Estimates, from a fitted model

Columns: ML-estimated E_g^dir [electron volts]; ML-estimated band gap [eV]; ML-estimated static dielectric constant ε_s; ML-estimated Debye temperature [K]
potassium niobium nitride (KNbN₂): 2.6 2.34 16.5 351
strontium niobium iron oxide (Sr₂NbFeO₆): 2.5 2.12 42.8 480
(CH₃NH₃)₃Li₂I₉: 3.1 2.27 5.6 158
Ge2 N4 Zr1: 3.4 2.89 18.9 550
LiNb2PS10: 2.2 1.70 8.4 248
potassium gallium lead oxide (K₅GaPbO₆): 3.1 2.41 9.4 278
Ga6 Sn1 Te10: 1.2 1.12 14.8 187
H2PbC2S2Cl2O2 (P212121): 3.7 3.34 10.3 194
sodium dysprosium antimonide (Na₃DySb₂): 1.2 0.77 17.3 241
Bi2 Br5 Ir1 Se2: 1.5 1.26 14.8 129
copper aluminum selenide (CuAl₅Se₈) (#227): 2.0 2.19 10.0 291
Te₀.₅₈Se₀.₄₂: 0.9 0.89 28.1 154
Ag2 Eu3 Se8 Si2: 2.1 2.17 11.5 193
B1 C6 La2 N11: 4.7 4.60 8.4 389
ZnH6Sb6C2S10Se: 2.2 1.89 15.0 188
Ag1 Bi1 Br5 Cs2 I1: 2.5 2.22 12.7 132
Ga1.69Fe0.31O3: 3.8 3.16 14.1 566
indium copper tin sulfide (InCuSnS₃): 1.6 1.33 20.5 242
B25 O39 Te1: 5.6 4.62 5.5 576
SnS₀.₆Se₀.₄: 1.1 0.99 29.6 205
Ag2BiBr5: 2.6 2.27 15.0 121
Ga1.07Fe0.93O3: 2.9 2.31 15.8 580
barium tin tungsten oxide (Ba₉Sn₃WO₅): 0.50 0.34 21.8 191
Cs₂AgBiBr₁.₅₃I₄.₄₇: 2.1 1.99 12.7 120